# Predictions of a model fitted to DFT for known or invented materials (not calculations)

Task: estimate the ML-r2SCAN+rVV10 result for P4/mbm Mo3B2 (100) on Cmcm ZrSi2 (010), fit 3.
Answer: contact potential difference -0.7 eV